Machine-learning estimates, not calculations

Calculations on Ca migration by the vacancy mechanism in GaSb (F-43m) (zinc-blende, on Ga's site, paired with a vacancy of Ga, charge -4) with estimated r²SCAN yield a migration barrier of 2.12 eV. With ML-predicted HSE06, we obtain for the Mn_Al–Si_Al center in aluminum nitride (AlN) a binding energy (positive if they attract) (Mn_Al(+2) + Si_Al(+1) → Mn_Al–Si_Al(+3)) of -1.09 eV. Calculations on the S_O–Cr_i center in θ-alumina with ML-predicted HSE06 yield a binding energy (positive if they attract) (S_O(0) + Cr_i(+2) → S_O–Cr_i(+2)) of 0.38 eV. With estimated HSE06, we obtain for Al on Si's site next to interstitial C in zinc-blende SiGe (F-43m) (an ordered alloy) (remark: shallow levels aren't counted) a transition level above valence band (0/-1) of 0.47 eV. With ML-predicted HSE06, we obtain for Ti on Ga's site next to a vacancy of Ga in zinc-blende GaAs (F-43m) a binding energy (positive if they attract) (between neutral defects) of 0.95 eV. With ML-predicted HSE06, we obtain for the W_Ga–Zn_Ga center in gallium nitride (GaN) (remark: shallow levels aren't counted) a transition level above valence band (+2/+1) of 1.66 eV. Calculations on Al on Si's site next to F on Si's site in diamond cubic Si (Fd-3m) with ML-predicted HSE06 (remark: shallow levels aren't counted) yield a transition level above valence band (0/-1) of 1.12 eV. Calculations on the Sb_Zr–Va_O center in HZO (HfZrO4) (No. 7) (ordered alloy) with surrogate HSE06 (remark: shallow levels aren't counted) yield a transition level above valence band (-1/-2) of 4.92 eV. Calculations on the In_B–Mg_B center in c-boron nitride with ML-estimated HSE06 yield a binding energy (positive if they attract) (Fermi level at the valence band's top) of 0.67 eV. With ML-estimated HSE06, we obtain for the C_Y–N_i center in cubic yttrium oxide (No. 206) a binding energy (positive if they attract) (C_Y(+1) + N_i(+2) → C_Y–N_i(+3)) of 1.55 eV. With surrogate HSE06, we obtain for Be on Hf's site next to Si on Hf's site in monoclinic HfO2 (P21/c) a binding energy (positive if they attract) (Be_Hf(-2) + Si_Hf(0) → Be_Hf–Si_Hf(-2)) of 0.83 eV. Calculations on the K–vacancy pair moving on the C sublattice in silicon carbide (SiC) (No. 186) (4H, +1 charge state) with ML-predicted HSE06 yield a migration barrier of 4.67 eV. With ML-HSE06, we obtain for the Ga_C–Si_C center in carbon (C) (No. 227) a binding energy (positive if they attract) (Ga_C(0) + Si_C(0) → Ga_C–Si_C(0)) of -0.99 eV. With surrogate HSE06, we obtain for the Si_O–Cr_i center in monoclinic gallium oxide (remark: shallow levels aren't counted) a transition level below conduction band (0/-1) of 0.17 eV. Calculations on the In_Mo–Si_Mo center in 2H-molybdenum disulfide with ML-predicted HSE06 yield a binding energy (positive if they attract) (In_Mo(-1) + Si_Mo(0) → In_Mo–Si_Mo(-1)) of 0.33 eV. Calculations on Ba on In's site next to Fe on In's site in InGaZnO4 (P2/m) (an ordered alloy) with estimated HSE06 (remark: shallow levels aren't counted) yield a transition level above valence band (+1/0) of 0.5 eV. Calculations on the W_Si–Va_Si center in hafnium silicate (HfSiO4) (No. 141) with ML-HSE06 yield a binding energy (positive if they attract) (W_Si(+1) + v_Si(-4) → W_Si–v_Si(-3)) of 1.49 eV. With ML-estimated HSE06, we obtain for the Lu_In–Mg_In center in indium phosphide (InP) a binding energy (positive if they attract) (Lu_In(0) + Mg_In(-1) → Lu_In–Mg_In(-1)) of 0 eV. Calculations on the Ca_Zn–Sc_Zn center in zinc oxide (ZnO) with surrogate HSE06 yield a binding energy (positive if they attract) (between neutral defects) of 0.06 eV. With ML-predicted HSE06, we obtain for the Cd_Al–N_i center in aluminum arsenide (AlAs) a binding energy (positive if they attract) (Cd_Al(-1) + N_i(-1) → Cd_Al–N_i(-2)) of -0.43 eV. Calculations on the Sn_Si–Ti_Si center in β-silicon nitride (No. 176) with ML-estimated HSE06 (remark: shallow levels aren't counted) yield a transition level above valence band (-1/-2) of 4.51 eV. Calculations on As on Se's site next to interstitial Li in 2H-WSe2 (P63/mmc) with ML-HSE06 yield a binding energy (positive if they attract) (Fermi level at the conduction band's bottom) of 0.51 eV. With ML-predicted HSE06, we obtain for the Zr_La–Li_i center in A-lanthanum oxide (remark: shallow levels aren't counted) a transition level below conduction band (0/-1) of 0.2 eV. Calculations on the Hf_Ti–N_O center in anatase titanium dioxide with estimated HSE06 yield a binding energy (positive if they attract) (Fermi level at the host's own trapped hole's level) of -0.17 eV. Calculations on Sb replacing Zr neighboring interstitial vanadium in baddeleyite (zirconia) with ML-HSE06 yield a binding energy (positive if they attract) (Sb_Zr(-1) + vanadium_i(0) → Sb_Zr–vanadium_i(-1)) of 0.47 eV. With surrogate HSE06, we obtain for W on In's site next to interstitial K in bixbyite In2O3 (Ia-3) (remark: shallow levels aren't counted) a transition level below conduction band (+4/+3) of 0.32 eV. With ML-estimated HSE06, we obtain for the N_As–Zn_In center in CuAu-I ordered InGaAs2 (ordered alloy) a binding energy (positive if they attract) (between neutral defects) of -0.07 eV.